FrCsGa₂P₄Se₁₄ (space group P2₁2₁2₁, #19) by ML-r²SCAN+rVV10 shifted to the HSE06 gap → optical anisotropy Δn in the long-wavelength limit 0.08
SiPH₂S₆ (space group R3̄c, #167) by ML-r²SCAN+rVV10 shifted to the HSE06 gap → optical anisotropy Δn in the long-wavelength limit 0.23
BaCaGe2N4 (space group I-42d) by ML-r²SCAN shifted to the HSE06 gap → optical anisotropy Δn in the long-wavelength limit 0.05
CsSiOsO₆ (space group P312, #149) by ML-r²SCAN+U shifted to the HSE06 gap → optical anisotropy Δn in the long-wavelength limit 0.26
C₁₉H₂₀BrNO₃ (space group P1, #1) by ML-r²SCAN+rVV10 shifted to the HSE06 gap → optical anisotropy Δn in the long-wavelength limit 0.20
Mg₂Zr₃NiP₆O₂₄ (space group C2/m, #12) by ML-r²SCAN+U shifted to the HSE06 gap → optical anisotropy Δn in the long-wavelength limit 0.04
GeMgF₄ (space group P1̄, #2) by ML-r²SCAN+U shifted to the HSE06 gap → optical anisotropy Δn in the long-wavelength limit 0.06
Si20H30F6GaSb (space group C2/m) by ML-r²SCAN+rVV10 shifted to the HSE06 gap → optical anisotropy Δn in the long-wavelength limit 0.16
K₂Rb₆Mg₃BeCd₄As₈ (space group P1̄, #2) by ML-r²SCAN+rVV10 shifted to the HSE06 gap → optical anisotropy Δn in the long-wavelength limit 0.22
Y₃GaS₆ (space group Cmc2₁, #36) by ML-r²SCAN shifted to the HSE06 gap → optical anisotropy Δn in the long-wavelength limit 0.05
LaPS₄ (space group P2₁/c, #14) by ML-r²SCAN+rVV10 shifted to the HSE06 gap → optical anisotropy Δn in the long-wavelength limit 0.10
ordered Mg₀.₅Zn₀.₅Ag₂GeS₄ (space group I4̄2m, #121) by ML-r²SCAN shifted to the HSE06 gap → optical anisotropy Δn in the long-wavelength limit 0.06
K₂NbBr₂Cl₄ (space group I4/mmm, #139) by ML-r²SCAN+rVV10 shifted to the HSE06 gap → optical anisotropy Δn in the long-wavelength limit 0.08
Li₂Lu₂TeO₆ (space group P1̄, #2) by ML-r²SCAN shifted to the HSE06 gap → optical anisotropy Δn in the long-wavelength limit 0.14
Ga₂NiHfO₆ (space group P6̄2m, #189) by ML-r²SCAN+U shifted to the HSE06 gap → optical anisotropy Δn in the long-wavelength limit 0.04
BaGa(WO₄)(OH) (space group P2₁2₁2₁, #19) by ML-r²SCAN+U shifted to the HSE06 gap → optical anisotropy Δn in the long-wavelength limit 0.03
AlNi₂F₆ (space group P4₂/mnm, #136) by ML-r²SCAN+U shifted to the HSE06 gap → optical anisotropy Δn in the long-wavelength limit 0.024
N7H5IO3 (space group P21/c) by ML-r²SCAN+rVV10 shifted to the HSE06 gap → optical anisotropy Δn in the long-wavelength limit 0.3
C₁₂H₁₈BrF₄O₃Re (space group P1̄, #2) by ML-r²SCAN+rVV10 shifted to the HSE06 gap → optical anisotropy Δn in the long-wavelength limit 0.12
CsBiCd₂F₈ (space group I4/mmm, #139) by ML-r²SCAN shifted to the HSE06 gap with spin–orbit coupling → optical anisotropy Δn in the long-wavelength limit 0.009
C₁₁H₁₀BF₂IN₂ (space group P1̄, #2) by ML-r²SCAN+rVV10 shifted to the HSE06 gap → optical anisotropy Δn in the long-wavelength limit 0.6
Sn₄SBr₆ (space group C2/m, #12) by ML-r²SCAN+rVV10 shifted to the HSE06 gap → optical anisotropy Δn in the long-wavelength limit 0.14
AgHg₂AlS₄ (space group I4̄, #82) by ML-r²SCAN shifted to the HSE06 gap → optical anisotropy Δn in the long-wavelength limit 0.03
Y₂MgNiO₆ (space group P2₁/c, #14) by ML-r²SCAN+U shifted to the HSE06 gap → optical anisotropy Δn in the long-wavelength limit 0.04